A fitted model's guesses (not first-principles results)

Q: What does ML-r²SCAN give for Au3 Cu4 Mn2 Te12 in P4̄3m?
A: The predicted bandgap energy is 0.00 eV.